cubic Ba₂La₂Ga₂Sn₉ (space group F-43m)
functional: ML-r2SCAN
shear modulus: 20 GPa

cubic MgZn₁₃Co₂IrPt (space group F-43m)
functional: ML-r²SCAN, quasi-harmonic to first order
mean linear thermal expansion at 300 K by r2SCAN: 16 10⁻⁶/K

P-3m1 SrMg2Sb2(10-11) on P-3m1 SrMg2As2(10-11)
functional: ML-r²SCAN+rVV10 with HSE06 band edges
valence offset (film less substrate): 0.4 eV

tetragonal AgCuCdSiSe₄ (space group I-4)
functional: ML-r2SCAN
mean lattice thermal conductivity with one isotope of each element at 300 K by the Boltzmann equation in r2SCAN: 1.2 W/(m K)

CoAl31Sb16P16 (space group C2), (30-1) surface
functional: ML-r2SCAN
surface energy: 0.8 J/m²

monoclinic AgFeB₂O₆ (space group C2/c)
functional: ML-HSE06
predicted band gap: 1.4 eV

tetragonal Sr₂NiReO₆ (space group I4/m)
functional: ML-r²SCAN+U
plasma frequency: 1.3 eV

ScCu/H-terminated diamond(111) contact
functional: ML-r2SCAN
interface energy: 0.3 J/m²